Output of a DFT surrogate for real and hypothetical materials (not simulated directly).

When rhombohedral Ba6SiPtAu2 [R3] is calculated with ML-DFT (r2SCAN), the 12 component of the elastic stiffness tensor in Voigt notation is 18 GPa. We ran ML-DFT (r2SCAN) on tetragonal Nd2Ba3Te7 [I4/mmm] and found that its 12 component of the elastic stiffness tensor in Voigt notation is 24 GPa. We ran ML-DFT (r2SCAN) on trigonal Au29Zn29Ca6Sr3 [P-3] and found that its 12 component of the elastic stiffness tensor in Voigt notation is 76 GPa. We ran ML-DFT (r2SCAN) on monoclinic CaGeP2O8 [C2/m] and found that its 12 component of the elastic stiffness tensor in Voigt notation is 53 GPa.